Surrogate-model predictions

| Crystal | Method | Remark | Separation work [J/m^2] |
|---|---|---|---|
| tetragonal TaP(001) covered by orthorhombic CaAg(001) | ML-r2SCAN+rVV10 | - | 2.5 |
| P63/mmc Sr(10-10) on Cmcm BaPd(010) | ML-r2SCAN+rVV10 | - | 0.7 |
| Im-3m Fe(110) on Fddd TiSi2(001) | ML-r2SCAN+rVV10 | - | 4.9 |
| cubic BaSnO3(110) covered by CuAu-type NbIr(110) | ML-r2SCAN+rVV10 | this method failed a lab check: work of separation | 2.8 |
| cubic InP(111)A covered by cubic Li2Se(111) | ML-r2SCAN+rVV10 | - | 0.7 |
| P4/nmm PrOCl(001) on Fdd2 PtF4(110) | ML-r2SCAN+rVV10 | - | 1 |
| cubic Rb2PtCl6(100) covered by body-centered cubic Mo(110) | ML-r2SCAN+rVV10 | this method failed a lab check: work of separation | 0.6 |
| tetragonal BaTiO3(100) covered by trigonal SrZn2P2(0001) | ML-r2SCAN+rVV10 | - | 0.9 |